Properties predicted by machine learning for real and hypothetical materials:

orthorhombic ScSi(010)/tetragonal SnF₄(001) interface | ML-r²SCAN+rVV10 (remark: this method failed a lab check) | work per unit area to separate the interface into two free surfaces: 2.7 J m-2